Surrogate-model predictions

According to surrogate r²SCAN+rVV10, a Ni3Sn4(100)/HgF2(110) junction (remark: this method failed a lab check: work of separation) has a work of separation of 2.29 J/m².